Surrogate-model predictions

Formula; Theory; Remark; Interfacial work of separation [J/m^2]
face-centered cubic Al(100)/cubic KMgF3(100) junction; ML-estimated r2SCAN+rVV10; this method failed a lab check: work of separation; 0.35
monoclinic Nb2O5(100)/rhombohedral AgScO2(0001) junction; ML-estimated r2SCAN+rVV10; -; 0.84
Fm-3m LaS(100) on Imma BaPbO3(100); ML-estimated r2SCAN+rVV10; this method failed a lab check: work of separation; 3.88
trigonal CuScS2(11-20)/tetragonal MgF2(110) junction; ML-estimated r2SCAN+rVV10; -; 1.08
P-62m NaO(10-10) on Fd-3m MgRh2O4(110); ML-estimated r2SCAN+rVV10; -; 1.9
tetragonal Ti3Ge(110)/cubic Sc3InN(110) junction; ML-estimated r2SCAN+rVV10; -; 2.23
Fm-3m Cs2SnCl6(110) on Fm-3m Na2Te(110); ML-estimated r2SCAN+rVV10; -; 0.26
Imm2 SrSi6N8(010) on Fm-3m Mg2Sn(111); ML-estimated r2SCAN+rVV10; -; 1.09
Pm-3m SrHg(100) on Fm-3m PtIn2(111); ML-estimated r2SCAN+rVV10; -; 1.74
wurtzite-stannite Cu2CdSiSe4(110)/monoclinic Ba3As14(010) junction; ML-estimated r2SCAN+rVV10; -; 0.56
cubic SrPd2(100)/cubic PbS(100) junction; ML-estimated r2SCAN+rVV10; this method failed a lab check: work of separation; 1.34
B1 MgO(100)/tetragonal FeGa3(001) junction; ML-estimated r2SCAN+rVV10; -; 0.81
orthorhombic CoAsS(100)/cubic ZnS(100) junction; ML-estimated r2SCAN+rVV10; -; 0.74
L12 Ni3Si(111)/hexagonal Be(0001) junction; ML-estimated r2SCAN+rVV10; -; 3.87
CaCu5-type ThIr5(0001)/hexagonal MoS2(0001) junction; ML-estimated r2SCAN+rVV10; this method failed a lab check: work of separation; 2.21
cubic ZrN(100)/tetragonal TaRu(111) junction; ML-estimated r2SCAN+rVV10; -; 3.04
tetragonal BaTe3(001)/rhombohedral NaTmS2(10-14) junction; ML-estimated r2SCAN+rVV10; -; 0.36
α-Tl(0001)/trigonal SrZn2As2(0001) junction; ML-estimated r2SCAN+rVV10; this method failed a lab check: work of separation; 0.76
L12 ScRh3(100)/cubic NaBr(100) junction; ML-estimated r2SCAN+rVV10; this method failed a lab check: work of separation; 0.56
P-31c Ti6O(10-10) on P-3m1 CaZn2P2(0001); ML-estimated r2SCAN+rVV10; this method failed a lab check: work of separation; 2.98
cubic HfRu(110)/zircon-type HfSiO4(101) junction; ML-estimated r2SCAN+rVV10; this method failed a lab check: work of separation; 2.22
β-ThCl4(100)/monoclinic LaTaO4(001) junction; ML-estimated r2SCAN+rVV10; -; 0.29
cubic SrPd2(110)/cubic Si(110) junction; ML-estimated r2SCAN+rVV10; this method failed a lab check: work of separation; 3
Pmmm KAuO2(011) on Pbcm PbO(100); ML-estimated r2SCAN+rVV10; -; 0.35